Learned estimates of DFT results for possibly hypothetical materials (not first-principles results)

Q: What does ML-r²SCAN with HSE06's shift give for melt-quenched amorphous Si21.3Al9.8Zr3.8O65 (remark: a learned potential made the glass; this method failed a lab check)?
A: The predicted Eg (Tauc) is 5.83 eV.

Q: What does ML-r²SCAN with HSE06's shift give for melt-quenched amorphous P21.9Y9.4O68.8 (remark: a learned potential made the glass; this method failed a lab check)?
A: The predicted Eg (Tauc) is 7.16 eV.

Task: estimate the ML-r²SCAN with HSE06's shift result for melt-quenched amorphous La21.4Al16.3Hf8.8O12.3N41.2 (remark: a learned potential made the glass; this method failed a lab check).
Answer: predicted Eg (Tauc) 3.01 eV

Task: estimate the ML-r²SCAN with HSE06's shift result for amorphous Si49B29Zn22 oxide (remark: a learned potential made the glass; this method failed a lab check).
Answer: predicted Eg (Tauc) 5.28 eV

Task: estimate the ML-r²SCAN with HSE06's shift result for melt-quenched amorphous Ti24.5Zr5.1La4.4O65.9 (remark: a learned potential made the glass; this method failed a lab check).
Answer: predicted Eg (Tauc) 4.17 eV

Task: estimate the ML-r²SCAN with HSE06's shift result for melt-quenched amorphous aluminum-phosphorus-sulfur (73 at.% Al, 6 at.% P and 21 at.% S) (remark: a learned potential made the glass; this method failed a lab check).
Answer: predicted Eg (Tauc) 2.02 eV

Task: estimate the ML-r²SCAN with HSE06's shift result for melt-quenched amorphous germanium-arsenic-selenium (27 at.% Ge, 40 at.% As and 33 at.% Se) (remark: a learned potential made the glass; this method failed a lab check).
Answer: predicted Eg (Tauc) 0.99 eV

Task: estimate the ML-r²SCAN with HSE06's shift result for amorphous Ge34Sn45Hf21 (remark: a learned potential made the glass; this method failed a lab check).
Answer: predicted Eg (Tauc) 1.04 eV